Machine-learning estimates, not calculations

{"formula": "polar orthorhombic hafnium oxide", "case": "vacancy-assisted diffusion of substitutional Fe on Hf sites, neutral", "xc": "ML-predicted HSE06", "migration barrier [eV]": 2.73}